# Estimates from a network trained on simulations for known or invented materials

crystal, space group, functional, interband ε2 (1.5 eV)
Ag2Au3Zn6, Cmmm, ML-DFT-r2SCAN, 20.7
Fe2AuGa2, P4/mbm, ML-DFT-r2SCAN, 26.8
LiTi₅Sb₃, No. 12, ML-r2SCAN+rVV10, 22.1
MgNbCo₂, No. 123, ML-DFT-r2SCAN, 22.9
Zr2Ni4MgAl, P-3m1, ML-DFT-r2SCAN, 15.3
Ba2Ca6Ni, Fm-3m, ML-DFT-r2SCAN, 12.7
La₂FePo₃Sb₄, No. 115, ML-DFT-r2SCAN, 18.0
GaSnSb, No. 186, ML-r2SCAN+rVV10, 38.2